Estimates for ideal, clean interfaces

Compound & Method & Remark & W$_{sep}$ [J/m2] \\
\hline
cubic Ca (110) with a tetragonal In (101) overlayer & ML-predicted r2SCAN+rVV10 & - & 1.77 \\
interface between Tl (0001) and tungsten carbide-structured MoC (10−11) & ML-predicted r2SCAN+rVV10 & this method has passed no lab check, and failed one on pairs that react & 1.7 \\